These calculated values have been blurred a little, so none is exact.

In the approximate r2SCAN meta-GGA description of diffusion of Ta-site Zn via Ta vacancies in Ta (elemental tantalum) (Im-3m, bcc), the Arrhenius activation energy for diffusion is 3.2 eV.
Turning to interstitial O at the GaAs/Ge(001) interface (0.78×10¹⁴/cm²) (remark: a nearly equal site gives another shift), the approximate r2SCAN meta-GGA energy change on moving the impurity from bulk germanium to the interface amounts to about 0.0 eV.
For the (0/2−) defect level below the bottom of the conduction band of Ge on Zr's site next to Si on Zr's site in monoclinic ZrO2 (P21/c), approximate HSE06 hybrid DFT yields about 1.6 eV.
Approximate r2SCAN meta-GGA upper bound for the barrier height of long-range 3-D migration for Cr(i) diffusion in GeO2 (germanium(IV) oxide) (P3121, α-quartz, +3 charge state, unpaired electrons: 3): 0.7 eV.
Density functional theory with approximate HSE06 + spin-orbit coupling puts the n-SBH change for wide sample 6 of the Si0.5Ge0.5/amorphous Ti0.50(Si,Ge)0.50 junction with Ge replaced by C at site 6 of atomic plane 1 (neighbour shell of 1 Ti, 1 Ge and 2 Si) at about 0.06 eV.
Within approximate HSE06 + spin-orbit coupling, the n-SBH change for P for Si in plane 2 (site 2, with 2 Ti and 3 Si as neighbours) at a contact of amorphous Ti0.50Si0.50 on Si, sample 14 comes to about -0.09 eV.
